# Machine-learning estimates for materials that may not exist (not first-principles results)

Within ML-r2SCAN+rVV10, bilayer VSiTe3 (remark: this method failed a lab check) is found to have an interfacial work of separation of 0.290 J/m².